amorphous Ti53Si37Hf10 oxide was studied in ML-r²SCAN (remark: a learned potential made the glass), where its static dielectric constant equals 13.
A (0 0 1)-oriented surface of Ag1 Au2 Ca2 (Immm) was studied in ML-r²SCAN, where its adsorption energy of COOH by r2SCAN equals -1.9 eV.